Calculated results with some random noise added

1. Si, interstitial He atom [0], diamond-cubic: approximate r2SCAN migration barrier (in all three dimensions) 1.03 eV
2. 4H-SiC, As_Si-Be_Si pair: approximate HSE06 binding energy with pair and constituents neutral 3.18 eV
3. monoclinic HfO2, nearest-neighbor pair of interstitial H and Ti in place of one Hf atom: approximate HSE06 location of ε(-2/-3) above the valence band edge 5.27 eV
4. α-Al2O3, Cl on O's site next to Hf on Al's site: approximate HSE06 (remark: the host may rearrange around Cl_O–Hf_Al(-2); the host may rearrange around Cl_O(-1)) pair binding energy (Cl_O(-1) + Hf_Al(-1) → Cl_O–Hf_Al(-2)) 1.74 eV
5. wurtzite GaN, Al occupying one Ga site immediately neighbouring Mg substituting for Ga: approximate HSE06 binding energy, neutral complex from neutral partners 0.25 eV
6. α-quartz SiO2, one C atom in place of a host O atom paired with the Mg-on-Si substitution at nearest-neighbour distance: approximate HSE06 (remark: C_O–Mg_Si(-4) may not be converged) binding energy (positive if they attract) (C_O(-2) + Mg_Si(-2) → C_O–Mg_Si(-4)) -3.74 eV
7. β-Ga2O3, Ca_Ga-Li_Ga complex: approximate HSE06 E_B (neutral) 1.23 eV
8. HfZrO4 [Pc], lanthanum in place of one zirconium atom paired with a W_Hf substitution, an ordered alloy: approximate HSE06 +2/+1 charge-state transition energy above the VBM 0.84 eV
9. monoclinic ZrO2 [P21/c], Ca substituting for Zr and one Ca atom in place of a host Zr atom side by side: approximate HSE06 (remark: the host may rearrange around Ca_Zr–Ca_Zr(0); the host may rearrange around Ca_Zr–Ca_Zr(-1)) 0/-1 level relative to the VBM 1.49 eV
10. diamond, Pt in interstitial configuration in the 0 charge state: approximate r2SCAN migration enthalpy (in all three dimensions) 4.64 eV